# Output of a DFT surrogate (not first-principles results)

Calculations on a-Mg₀.₅₂Al₀.₃₂Si₀.₁Ta₀.₀₆O₁.₃₅ with ML-HSE06 (remark: a learned potential made the glass) yield an estimated bandgap with tail states of 5.0 eV.
With ML-HSE06 + SOC, we obtain for Si0.875Sn0.125/Si0.25Ge0.75 on Si0.75Ge0.25(001) (remark: this method failed a lab check) a VBO (Si₀.₈₇₅Sn₀.₁₂₅ − Si₀.₂₅Ge₀.₇₅) of -0.3 eV.
Calculations on ZrWRe2N6 [C2/c] with ML-r2SCAN yield a ΔHf of -0.6 eV per atom.
With ML-r2SCAN, we obtain for amorphous Si96Ta4 oxynitride with 16% N (remark: a learned potential made the glass) an energy of formation (E_form) of -2.5 eV per atom.
Calculations on single-layer MoS₂ on a VSe₂ electrode with ML-r2SCAN+rVV10 yield an energy per unit area to separate the interface into unrelaxed slabs of 0.3 J/m².
Calculations on the junction between Ga₀.₇₅In₀.₂₅As and InP₀.₃₁₂₅As₀.₆₈₇₅, strained to ZnSe (110) with ML-HSE06 + SOC (remark: this method failed a lab check) yield a CBO (InAs₀.₆₈₇₅P₀.₃₁₂₅ − In₀.₂₅Ga₀.₇₅As) of -0.2 eV.
With ML-r2SCAN, we obtain for tetragonal TiAl₂Au [P4mm, tetragonal] an ωp of 3.9 eV.
Calculations on cubic TaNbSiMn [F4̄3m, cubic] with ML-r2SCAN yield a ΔHf of -0.3 eV per atom.
With ML-r2SCAN, we obtain for orthorhombic TaCoSi₂ [Cmcm, orthorhombic] an elastic shear modulus of 118 GPa.
Calculations on a F substitutional on O in trigonal yttrium oxide [P3̄m1, trigonal] (growth conditions most conducive to defect formation) with ML-r2SCAN with HSE06 band edges (remark: further charges may be stable) yield an E_form (EF at midgap) of -1.5 eV.
With ML-r2SCAN+rVV10, we obtain for single-layer MoSSe (S side down) on a HfSiS electrode an energy per unit area to separate the interface into unrelaxed slabs of 0.3 J/m².
With ML-r2SCAN, we obtain for orthorhombic zirconium titanate (010) [Cmmm, orthorhombic] an IP of 7.5 eV.